crystal; space group; functional; result
orthorhombic Ba₇CoSi₇Ir₅Pt₁₄; Cmcm; ML-r2SCAN; plasma energy 2.08 eV
orthorhombic Rh₆In₅Ga; Cmmm; ML-r2SCAN; plasma energy 4.76 eV
Sr2CaPd7Al2; R-3m; ML-r2SCAN; plasma energy 3.58 eV
HfPdPtZn; F-43m; ML-r2SCAN; plasma energy 5.90 eV
SnNiP8; P-31c; ML-r2SCAN; plasma energy 2.46 eV
AgSn2; I4/mcm; ML-r2SCAN; plasma energy 7.47 eV
tetragonal Y₁₁Ti₄Ni₃₃Ge₄; P4/mmm; ML-r2SCAN; plasma energy 1.93 eV
trigonal La₃Ti₂Zn₂Ga₇Cu₂; P3m1; ML-r2SCAN; plasma energy 2.17 eV
tetragonal BaY₂Ag₃; P4/mmm; ML-r2SCAN; plasma energy 4.17 eV
Mg2LaNi9; R-3m; ML-r2SCAN; plasma energy 3.15 eV
Hf4Mn3Ga; Pbca; ML-r2SCAN; plasma energy 2.12 eV
hexagonal Y₃Fe₄Co₃₀O; P6̄m2; ML-r2SCAN; plasma energy 3.12 eV
orthorhombic Sr₂Si₂In₃; Cmcm; ML-r2SCAN; plasma energy 3.29 eV
tetragonal Sn₃Bi₃Rh₂Au₄; P4mm; ML-r²SCAN+rVV10; plasma energy 4.52 eV
triclinic Y₃Mn₄Ge₄; P1; ML-r2SCAN; plasma energy 1.07 eV
cubic Ti₃Cd₂N; P4₁32; ML-r2SCAN; plasma energy 1.93 eV
orthorhombic AgZn₁₄Ga; Amm2; ML-r2SCAN; plasma energy 7.50 eV
LaScPd10; P1; ML-r2SCAN; plasma energy 3.17 eV
CaCo4P2; P42/mnm; ML-r2SCAN; plasma energy 2.75 eV
orthorhombic Y₉Mg₅AgPt₁₅; Cmmm; ML-r2SCAN; plasma energy 4.07 eV
monoclinic Ba₂RhZn₂; C2/m; ML-r2SCAN; plasma energy 2.58 eV
orthorhombic ordered ScSe₀.₇₅S₀.₂₅; Cmmm; ML-r²SCAN+rVV10; plasma energy 3.51 eV
orthorhombic YRhZn₃; Pnma; ML-r2SCAN; plasma energy 3.74 eV
orthorhombic La₃Ni₂Ir₉; Immm; ML-r²SCAN, from the Fermi surface; ⟨ħω_p⟩ 2.82 eV
Ti4IrPd; P4/mmm; ML-r2SCAN; plasma energy 3.85 eV
orthorhombic Sr₃Y₂Mg₄Ni₂₇; Pnma; ML-r2SCAN; plasma energy 2.52 eV
orthorhombic Ba₂Zn₃; Immm; ML-r2SCAN; plasma energy 3.33 eV
BaCu2Ga2; I4/mmm; ML-r2SCAN; plasma energy 4.99 eV
monoclinic Fe₅Rh₄Ge; C2/m; ML-r2SCAN; plasma energy 4.17 eV
triclinic Pd₇₂CuSi₂₃; P1; ML-r2SCAN; plasma energy 2.51 eV
hexagonal Zr₃FeAl₃Ge₂; P6̄2m; ML-r2SCAN; plasma energy 2.21 eV
tetragonal Ta₂RhCu; P4mm; ML-r2SCAN; plasma energy 4.44 eV